Formula & Symmetry & Case & Functional & Remark & Result \\
\hline
CuLaBaSe$_3$ (011) surface & Cmcm & from the bulk band edges & ML-r2SCAN+rVV10 & - & ionization potential 5.41 eV \\
SiO$_2$/HfO$_2$ (amorphous, oxide dipole layer with Po/Lu = 75/25) & - & - & ML-DFT-r2SCAN & a learned potential made the glass; this method failed a lab check; the HfO2 is largely crystalline & threshold shift -0.772 V \\
crystalline Nb$_3$Pb–a-HfO$_2$ interface & - & - & ML-DFT-r2SCAN & a learned potential made the glass; this method failed a lab check & effective work function 3.83 eV \\
YTeCl (210) surface & Pbca & - & ML-r2SCAN+rVV10 & - & ionization potential 5.75 eV \\
amorphous 48SiO$_2$–47HfO$_2$–5TiO$_2$ (mol%) & - & - & ML-r2SCAN+rVV10 & a learned potential made the glass & density 5.41 g/cm³ \\
PdZr–a-HfO$_2$ interface & - & - & ML-DFT-r2SCAN & a learned potential made the glass; this method failed a lab check & effective work function 3.62 eV \\
Zr2V15Fe12As16 & Fmm2 & - & ML-DFT-r2SCAN & - & shear modulus 80 GPa \\
Nb$_4$Ra$_5$O$_{15}$ & P$\bar{3}$c1 & neutral oxygen monovacancy ($\mathrm{V_{O}}$), O-rich & ML-DFT-r2SCAN & - & defect formation energy 5.92 eV \\
amorphous Bi$_{0.5}$P$_{0.5}$O$_{0.706}$N$_{0.863}$ & - & - & ML-r2SCAN+rVV10 & a learned potential made the glass & Young's modulus 69 GPa \\
BaLiSb & P6$_3$/mmc & - & ML-DFT-HSE06 & - & predicted band gap 1.25 eV \\
BeSb$_2$As$_3$ClO$_{12}$ & Pbca & - & ML-r2SCAN+rVV10 & - & predicted band gap 3.97 eV \\
Sn$_3$Ba$_4$O$_{10}$ & C2/c & - & ML-DFT-r2SCAN & - & electronic permittivity 3.94 \\
BeCN$_2$ & I$\bar{4}$2d & - & ML-r2SCANh & - & static permittivity 6.6 \\
Ni$_2$Pr$_5$S$_2$ & Cmce & - & ML-DFT-r2SCAN & 4f levels left out & predicted band gap 0.00 eV \\
C18H14CuN8 & P-1 & (-111) surface, from the bulk band edges & ML-DFT-HSE06 & - & ionization potential 6.75 eV \\
Ti$_2$SrBaO$_6$ & I4mm & - & ML-r2SCANh & - & static permittivity 85 \\
Cu2CdGeSe2S2 & C2 & (11-1) surface & ML-DFT-r2SCAN & - & surface energy 0.46 J/m² \\
Sc$_3$CoC$_4$–ZnS(110) interface & - & - & ML-r2SCAN with HSE06 band edges & this method failed a lab check & electron barrier 0.92 eV \\
ScAs$_3$O$_9$ & C2/c & - & ML-DFT-HSE06 & - & predicted band gap 5.51 eV \\
orthorhombic CaF$_2$ & - & lithium incorporated on the calcium sublattice ($\mathrm{Li_{Ca}}$) & ML-DFT-HSE06 & further charges may be stable & transition level above valence band (0/-1) 1.13 eV \\
FeSbO$_4$ & I4$_1$md & - & ML-DFT-HSE06 & - & electronic permittivity 4.59 \\
Zr4BC & Imma & - & ML-DFT-r2SCAN & - & predicted band gap 0.00 eV \\
Nd2Ti2O7 & Fd-3m & (110) surface, from the bulk band edges & ML-DFT-r2SCAN & 4f levels left out & ionization potential 5.95 eV \\
MgTi$_3$B$_5$ & R32 & - & ML-DFT-PBEsol & - & resistivity at 300 K 11.1 μΩ cm \\
Cu3Al & P63/mmc & (10-10) surface & an ML model of the study of adsorption in HSE06+D4 (starting from r2SCAN's structures) & - & adsorption energy of S by HSE06+D4 -1.47 eV \\
SnAg$_2$Te$_2$S & Cmc2$_1$ & sulfur-on-tellurium antisite defect ($\mathrm{S_{Te}}$), at the allowed chemical potentials that minimize its formation energy & ML-r2SCAN+rVV10 with HSE06 band edges & further charges may be stable & formation energy with Fermi level in mid gap 0.08 eV \\
BiZr$_2$ (001) surface & I4/mmm & - & an ML model of the study of adsorption in HSE06+D4 (starting from r2SCAN's structures) & - & adsorption energy of CO by HSE06+D4 -1.21 eV \\
InCo$_3$H (10$\bar{1}$0) surface & P6$_3$/mmc & - & ML-RPBE & - & adsorption energy of CO by RPBE -1.30 eV \\
Sr$_5$Si$_3$–AlGaAs$_2$(110) interface & - & - & ML-DFT-r2SCAN & - & interface energy -0.54 J/m² \\
HfPt–a-SiO$_2$ interface & - & - & ML-DFT-r2SCAN & a learned potential made the glass & unrelaxed work of separation 2.16 J/m² \\
ReCu$_2$Tl$_3$Sb$_3$Br$_{18}$ & Cmcm & - & ML-r2SCAN+rVV10 & - & hole mass 4.5 m_e \\
CaRb$_2$H$_4$ & I4/mmm & temperature: 300 & ML-DFT-r2SCAN & - & mean lattice thermal conductivity with one isotope of each element at 300 K by the Boltzmann equation in r2SCAN 3.7 W/(m K) \\